Properties predicted by machine learning (not simulated directly)

crystal  functional  remark  n-SBH [eV]
Pt2Te3/O-terminated diamond(100) interface  ML-r²SCAN with HSE06 band edges  this method failed a lab check  2.4
ZrSi2 on ZnO(000-1)  ML-r²SCAN with HSE06 band edges  this method failed a lab check  0.2
Ti5Sn3/InGaP2(001) interface  ML-r²SCAN with HSE06 band edges  this method failed a lab check  0.8
C49-TiSi2/GaN(000-1) interface  ML-r²SCAN with HSE06 band edges  this method failed a lab check  0.7
WIr3/InAlAs2(001) interface  ML-r²SCAN with HSE06 band edges  this method failed a lab check  0.6
PdSn/β-Ga2O3(001) interface  ML-r²SCAN with HSE06 band edges  this method failed a lab check  1.1
ReB2/Ge(111) interface  ML-r²SCAN with HSE06 band edges  this method failed a lab check  0.6
RhO2 on ZnSe(001)  ML-r²SCAN with HSE06 band edges  this method failed a lab check  2.1
IrO2/InGaAs2(001) interface  ML-r²SCAN with HSE06 band edges  this method failed a lab check  0.2
LuB2/Ge(100) interface  ML-r²SCAN with HSE06 band edges  this method failed a lab check  0.4
ScGa/InGaAs2(001) interface  ML-r²SCAN with HSE06 band edges  this method failed a lab check  -0.3
Ta2Co/GaN(0001) interface  ML-r²SCAN with HSE06 band edges  this method failed a lab check  0.5